Approximate values from a learned model for real and hypothetical materials

1. Eu2NiSi2O7 (space group P-421m, #113): ML-r2SCAN (remark: without LO-TO splitting) highest optical phonon frequency at Γ 1011 cm-1